Rough figures, taken from calculations and perturbed at random

At the approximate HSE level, Mg on Hf's site next to Y on Hf's site in monoclinic HfO2 (P21/c) (remark: the host may rearrange around Mg_Hf–Y_Hf(+1); the host may rearrange around Mg_Hf(+1)) shows a pair binding energy (Mg_Hf (q = +1) + Y_Hf (q = 0) -> (Mg_Hf-Y_Hf) (q = +1), positive means attraction) of 1.11 eV.
At the approximate HSE level, a vacancy of O next to interstitial H in theta-Al2O3 (C2/m) (remark: the atom fills the vacancy) shows a (+3/+1) defect level above the top of the valence band of 2.41 eV.
At the approximate HSE level, the V_O–V_Hf complex in HfZrO4 (Pc, no. 7) (alloy with ordered site occupancy) (remark: v_Hf–v_O(-6) may not be converged; v_Hf can rearrange into a lower defect) shows a pair binding energy (V_Hf (q = -4) + V_O (q = -2) -> (V_Hf-V_O) (q = -6), positive means attraction) of -0.2 eV.
According to approximate HSE, the F_O–Al_Si complex in HfSiO4 (I41/amd, no. 141) has a (+1/0) defect level below the bottom of the conduction band of 6.92 eV.
According to approximate r²SCAN, As interstitial migration in 4H-SiC (P63mc, no. 186) (3+ charge state) has an energy barrier for migration within the (0 0 1) plane of 2.21 eV.
According to approximate HSE, the H_i–H_i complex in α-Ge has a pair binding energy (H_i (q = -1) + H_i (q = +1) -> (H_i-H_i) (q = 0), positive means attraction) of 2.36 eV.
At the approximate HSE level, B on Si's site next to C on Si's site in diamond cubic Si (Fd-3m) shows a pair binding energy (neutral defects, positive means attraction) of -1.22 eV.